crystal, theory, hole barrier from ZrSiO4 into CuInO2 [eV]
zircon-type ZrSiO4(100) on top of rhombohedral CuInO2(11-20), ML-r2SCAN+rVV10 with HSE06 band edges, -2.6